the calcium gallium chloride CaGa2Cl8 (space group P2/c) was studied in ML-r2SCAN+rVV10 and HSE06, where its static dielectric constant equals 4.75.
Ga2O3 (10-11) (R-3c) grown on MoTe2 (0001) (P63/mmc) was studied in ML-r2SCAN+rVV10 with HSE06 band edges, where its valence band offset of Ga2O3 with respect to MoTe2 equals -3.47 eV.
P-6m2 TaN(10-10) on P42/mnm FeGa3(111), fit 2 was studied in ML-r2SCAN+rVV10 with HSE06 band edges (remark: this method failed a lab check), where its n-type barrier height equals 0.29 eV.
Sn-doped Ta at 850 K was studied in ML-r2SCAN, where its ΔG_seg at grain boundaries equals -0.43 eV.